* AlGa3Bi12Rh2 (Amm2): ML-DFT-r2SCAN interband ε2 at 0.5 eV 82
* La9Y6Co5Mo2Rh3 (I4/mmm): ML-DFT-r2SCAN interband ε2 at 0.5 eV 70
* Al3Ni2Ti (No. 123): ML-DFT-r2SCAN interband ε2 at 0.5 eV 60
* B21In5Mo7Si2 (No. 15): ML-DFT-r2SCAN interband ε2 at 0.5 eV 51